# Predictions of a model fitted to DFT for materials that may not exist

Compound  Theory  Density [g/cm³]
amorphous GaGeTeSe (atomic ratio Ga:Ge:Te:Se = 14:46:22:18)  an ML model of a learned potential  5.00
amorphous SiSbSe (atomic ratio Si:Sb:Se = 8:5:87)  an ML model of a learned potential  4.00
amorphous Y₂₁.₁Sc₈.₈Si₅Ti₃.₄O₆₁.₇  an ML model of a learned potential  4.44
amorphous GeSbSe (atomic ratio Ge:Sb:Se = 33:8:59)  an ML model of a learned potential  4.55
amorphous Si12Ge12As76  an ML model of a learned potential  4.36
amorphous Si₂₀.₁Sc₁₃.₉Sr₂.₆O₆₃.₅  an ML model of a learned potential  2.94
amorphous Al₂₁.₅Ta₉.₉Te₃.₉O₆₄.₇  an ML model of a learned potential  4.78
amorphous GaGeSiSeS (atomic ratio Ga:Ge:Si:Se:S = 10:13:11:9:57)  an ML model of a learned potential  2.60